# Approximate values from a learned model for known or invented materials (not simulated directly)

Ti3PbO8 [P1], interstitial O | ML-r2SCAN with HSE06 band edges (remark: further charges may be stable) | transition level above valence band (+1/0): 1.52 eV
YInSe3 [P3m1], Se vacancy | ML-HSE06 (remark: further charges may be stable) | transition level above valence band (+1/0): 0.65 eV